crystal; symmetry; theory; hole density of states mass [m_e]
indium bismuth oxide (In3BiO6); R-3, no. 148; ML-DFT-r2SCAN; 7.5
Se12H20OMo4; Aea2, no. 41; ML-r2SCAN+rVV10; 6.9
C4H8N2O4; Pbca, no. 61; ML-r2SCAN+rVV10; 10.6
thallium cerium bismuth sulfide (Tl3CeBi2S6); C2/m, no. 12; ML-r2SCAN+rVV10; 19.3
tin molybdenum fluoride (SnMoF6); R-3, no. 148; ML-r2SCAN+U; 3.72
Ba5Nb2O10; Cmc21; ML-DFT-r2SCAN; 10.8
NaSiSeS2; C2/m, no. 12; ML-r2SCAN+rVV10; 2.97
BaCaVCl6; P-31c; ML-r2SCAN+U+rVV10; 21.3
barium zirconium nitride (Ba4ZrN4); P-1, no. 2; ML-DFT-r2SCAN; 3.10
cadmium cobalt oxide (CdCoO2); Pna21, no. 33; ML-r2SCAN+U; 5.1
FeMoSeF10; R-3m; ML-r2SCAN+U; 6.2
CdGa4Sb4S; R3m; ML-r2SCAN+rVV10; 0.82
K6Rb2La2TeAs4O20; Cm, no. 8; ML-DFT-r2SCAN; 10.0
Ba2La2Ge4O13; C2/c, no. 15; ML-DFT-r2SCAN; 11.4
cesium lutetium fluoride (CsLuF4); Cmcm, no. 63; ML-DFT-r2SCAN; 16.0
ordered Cu3Ta0.5Nb0.5S4; Pnma, no. 62; ML-r2SCAN+rVV10; 2.32
C31H24P9O; P1, no. 1; ML-r2SCAN+rVV10; 5.8
SrCPH6I3; Pm, no. 6; ML-r2SCAN+rVV10; 3.07
potassium uranium oxide (K3U4O12); R-3m, no. 166; ML-DFT-r2SCAN; 44
CrO(SO4); P-1, no. 2; ML-r2SCAN+U; 4.5
Ba6N2Te3; R-3c; ML-r2SCAN+rVV10; 2.06
KLiSbBr6; P312, no. 149; ML-r2SCAN+rVV10; 11.3
aluminum titanium oxide (Al2TiO5); Cmcm, no. 63; ML-DFT-r2SCAN; 2.39
strontium copper molybdenum oxide (Sr11CuMo6O21); P-1, no. 2; ML-DFT-r2SCAN; 6.0
LaDyO2Cl2; P4/nmm, no. 129; ML-r2SCAN+rVV10; 4.9
Sm2PbAt2; P-3m1, no. 164; ML-r2SCAN+rVV10; 1.85
YAg2AsSe4; P2/m; ML-r2SCAN+rVV10; 0.53
Ra3CdGe2O8; P-3m1, no. 164; ML-DFT-r2SCAN; 8.9
KAg3Zn4F12; Im-3; ML-DFT-r2SCAN; 25.8
C4H9Te; P21/c, no. 14; ML-r2SCAN+rVV10; 4.9
MnAg2CuCl6; P1; ML-DFT-r2SCAN; 3.39